{"formula": "monoclinic indium zirconium fluoride (InZrF6)", "sg": "#12", "xc": "ML-r²SCAN+rVV10", "valence-band hole effective mass [m_e]": 4}
{"formula": "orthorhombic rubidium copper bromide (Rb3CuBr5)", "sg": "#72", "xc": "ML-r²SCAN+rVV10", "valence-band hole effective mass [m_e]": 3}
{"formula": "orthorhombic cesium zinc hafnium sulfide (Cs2ZnHfS4)", "sg": "#39", "xc": "ML-r²SCAN+rVV10", "valence-band hole effective mass [m_e]": 1.9}
{"formula": "monoclinic BSF", "sg": "#6", "xc": "ML-r²SCAN+rVV10", "valence-band hole effective mass [m_e]": 0.8}
{"formula": "orthorhombic strontium manganese oxide (Sr2MnO4)", "sg": "#64", "xc": "ML-r²SCAN+U", "valence-band hole effective mass [m_e]": 2.5}
{"formula": "monoclinic francium molybdenum bromide (Fr2MoBr6)", "sg": "#15", "xc": "ML-r²SCAN+U+rVV10", "valence-band hole effective mass [m_e]": 4}
{"formula": "monoclinic rubidium potassium chloride (RbK5Cl6)", "sg": "#12", "xc": "ML-r²SCAN+rVV10", "valence-band hole effective mass [m_e]": 4}
{"formula": "rhombohedral CaZnAsCl", "sg": "#166", "xc": "ML-r²SCAN+rVV10", "valence-band hole effective mass [m_e]": 0.7}
{"formula": "monoclinic LaSc(PO4)2", "sg": "#15", "xc": "ML-r²SCAN", "valence-band hole effective mass [m_e]": 4}
{"formula": "BaPbV2O7", "sg": "P21", "xc": "ML-r²SCAN+rVV10", "valence-band hole effective mass [m_e]": 5}
{"formula": "Rb2SiCl6", "sg": "Fm-3m", "xc": "ML-r²SCAN+rVV10", "valence-band hole effective mass [m_e]": 2.2}
{"formula": "KAlAs", "sg": "C2/m", "xc": "ML-r²SCAN", "valence-band hole effective mass [m_e]": 0.7}
{"formula": "monoclinic cesium tin selenide (Cs2SnSe3)", "sg": "#12", "xc": "ML-r²SCAN+rVV10", "valence-band hole effective mass [m_e]": 2.6}
{"formula": "monoclinic PbMnTe2Se8", "sg": "#14", "xc": "ML-r²SCAN+rVV10", "valence-band hole effective mass [m_e]": 0.8}
{"formula": "monoclinic lithium thorium bromide (Li2ThBr6)", "sg": "#15", "xc": "ML-r²SCAN+rVV10", "valence-band hole effective mass [m_e]": 2.5}
{"formula": "triclinic K2EuMgZnSb8", "sg": "#1", "xc": "ML-r²SCAN+rVV10", "valence-band hole effective mass [m_e]": 4}
{"formula": "monoclinic CrHBr4", "sg": "#9", "xc": "ML-r²SCAN+U+rVV10", "valence-band hole effective mass [m_e]": 3.1}
{"formula": "monoclinic Na2PuSe2S", "sg": "#12", "xc": "ML-r²SCAN", "valence-band hole effective mass [m_e]": 2.1}
{"formula": "Rb4Th2(P2Se6)3", "sg": "P-1", "xc": "ML-r²SCAN+rVV10", "valence-band hole effective mass [m_e]": 2.4}
{"formula": "monoclinic barium arsenide (Ba5As8)", "sg": "#12", "xc": "ML-r²SCAN+rVV10", "valence-band hole effective mass [m_e]": 0.8}
{"formula": "Ca4Mn3YbO12", "sg": "Cmce", "xc": "ML-r²SCAN+U", "valence-band hole effective mass [m_e]": 5}
{"formula": "monoclinic Cd2HfF8·6H2O", "sg": "#15", "xc": "ML-r²SCAN+rVV10", "valence-band hole effective mass [m_e]": 14}
{"formula": "hexagonal francium ruthenium fluoride (Fr3Ru2F9)", "sg": "#194", "xc": "ML-r²SCAN+rVV10", "valence-band hole effective mass [m_e]": 35}
{"formula": "monoclinic sodium iron oxide (Na17Fe5O16)", "sg": "#8", "xc": "ML-r²SCAN+U", "valence-band hole effective mass [m_e]": 21}